Surrogate-model predictions

- ZnCr2O4 (100) covered by Mo2N (001): estimated r2SCAN+rVV10 (remark: this method failed a lab check: work of separation) separation work 2.81 J m⁻²